# Predictions of a model fitted to DFT

With ML-r²SCAN, we obtain for CaSc<sub>4</sub>Al<sub>6</sub>O<sub>16</sub> (calcium scandium aluminum oxide) in #12 an optical permittivity ε<sub>opt</sub> of 3.29. Calculations on Ba<sub>2</sub>TaPO<sub>6</sub> in #139 with ML-r2SCAN+U and HSE06 yield an optical permittivity ε<sub>opt</sub> of 4.30.